Properties predicted by machine learning for known or invented materials:

We ran ML-r2SCAN on Zr4AgGaC2 (P-6m2) and found that its ħω of the lowest plasmon is 15 eV.

When Mg₃NbPd₂Rh₂ (Imm2, #44) is calculated with ML-r2SCAN, the ħω of the lowest plasmon is 13 eV.